Estimated by a model fitted to DFT

ferroelectric orthorhombic HfO<sub>2</sub>, pair made of Hf-site Mg and the Co interstitial (Mg<sub>Hf</sub>–Co<sub>i</sub>) by ML-estimated HSE06 hybrid DFT -> binding energy E<sub>b</sub> for Mg<sub>Hf</sub>′′ + Co<sub>i</sub><sup>••</sup> ⇌ (Mg<sub>Hf</sub>-Co<sub>i</sub>)<sup>×</sup> (energy released on pairing) 1.55 eV
4H-SiC, pair made of C-site Be and C-site Pd (BeC–PdC) by ML-estimated HSE06 hybrid DFT -> binding energy E<sub>b</sub> for Be<sub>C</sub><sup>×</sup> + Pd<sub>C</sub><sup>••</sup> ⇌ (Be<sub>C</sub>-Pd<sub>C</sub>)<sup>••</sup> (energy released on pairing) 2.19 eV